formula  space group  system  functional  result
FePd₉Sb₂(112) surface  P4/mmm, no. 123  -  ML-RPBE  adsorption energy of OH calculated with the RPBE functional 0.12 eV
chalcopyrite MgSiSb₂(110) surface  -  -  ML-RPBE  adsorption energy of CO calculated with the RPBE functional -0.48 eV
Li₂Mg₂Te₃(001) surface  Cmcm, no. 63  -  an ML model of the study of adsorption in HSE06+D4 (starting from r2SCAN's structures)  adsorption energy ΔE_S calculated with HSE06+D4 0.38 eV
MgGeSb2  I-42d  (102) surface  ML-RPBE  adsorption energy of atomic oxygen at the GGA-RPBE level -0.14 eV
ordered Ge₀.₅Si₀.₅O₂(112) surface  I4̄, no. 82  -  ML-RPBE  adsorption energy of atomic oxygen at the GGA-RPBE level 2.68 eV
BaLa₂Te₂S₂(113) surface  Cccm, no. 66  -  an ML model of the study of adsorption in HSE06+D4 (starting from r2SCAN's structures)  adsorption energy ΔE_F calculated with HSE06+D4 -0.60 eV
Sc₂Ta₃Hg₂C₄(101̄0) surface  P6₃/mmc, no. 194  -  ML-r2SCAN  ΔE_H₂O* (r2SCAN) -1.12 eV
Ba₃Pd₂Cu(101) surface  Pnma, no. 62  -  ML-RPBE  adsorption energy of atomic nitrogen at the GGA-RPBE level 0.14 eV
Er₂Rh₃Pd₅(011) surface  Ibam, no. 72  -  an ML model of the study of adsorption in HSE06+D4 (starting from r2SCAN's structures)  adsorption energy ΔE_F calculated with HSE06+D4 -1.42 eV
Er3Pt6Si2  Im-3m  (110) surface  an ML model of the study of adsorption in HSE06 (starting from r2SCAN's structures)  adsorption energy E_ads of CO calculated with the HSE06 hybrid functional -1.82 eV
ScFe₄CoB₄(110) surface  Fdd2, no. 43  -  ML-RPBE  adsorption energy of CH₃ calculated with the RPBE functional 0.16 eV
CuTaWO₇(010) surface  P2₁, no. 4  -  an ML model of the study of adsorption in HSE06 (starting from r2SCAN's structures)  adsorption energy E_ads of H₂O calculated with the HSE06 hybrid functional -1.06 eV
SrCaSn(001) surface  Pnma, no. 62  -  an ML model of the study of adsorption in HSE06+D4 (starting from r2SCAN+rVV10's structures)  adsorption energy ΔE_S calculated with HSE06+D4 -2.35 eV
Co₂Pd(113) surface  Amm2, no. 38  -  ML-BEEF-vdW, on RPBE's structures  adsorption energy ΔE_O calculated with the BEEF-vdW functional -0.05 eV
Te₃Cu₂Se₂(101̄1) surface  R3̄m, no. 166  -  ML-r2SCAN  r2SCAN-calculated sulfur adsorption energy ΔE_S 0.32 eV
Ta₂Co₄P₃(101̄0) surface  P6̄2m, no. 189  -  ML-r2SCAN  ΔE_CH₃* (r2SCAN) -0.40 eV
ZnPt₅(131) surface  Cmmm, no. 65  -  an ML model of the study of adsorption in HSE06 (starting from r2SCAN's structures)  adsorption energy E_ads of CO calculated with the HSE06 hybrid functional -1.93 eV
tungsten disulphide(0001) surface  P6₃/mmc, no. 194  -  ML-RPBE  adsorption energy of CH₃ calculated with the RPBE functional 2.21 eV
Al₁₄Ga₅Ru₅(120) surface  Amm2, no. 38  -  ML-RPBE  adsorption energy of atomic hydrogen at the GGA-RPBE level -0.42 eV
BiVO4  Pnna  (111) surface  an ML model of the study of adsorption in HSE06+D4 (starting from r2SCAN's structures)  energy of adsorption of NH₃ from the D4-corrected HSE06 hybrid functional -1.11 eV
YZr₃Pt₄Sn₃Sb(310) surface  P4̄3m, no. 215  -  ML-RPBE  adsorption energy of atomic hydrogen at the GGA-RPBE level -0.47 eV
Er2Pt3Si5  Cmc21  (010) surface  ML-RPBE  adsorption energy of atomic oxygen at the GGA-RPBE level -1.04 eV
Fe3Co5CuGaSi2  Pmn21  (010) surface  ML-r2SCAN  r2SCAN-calculated hydrogen adsorption energy ΔE_H -0.61 eV
Pd₇Te₄(100) surface  P2₁2₁2, no. 18  -  an ML model of the study of adsorption in HSE06+D4 (starting from r2SCAN's structures)  energy of adsorption of OH from the D4-corrected HSE06 hybrid functional 0.93 eV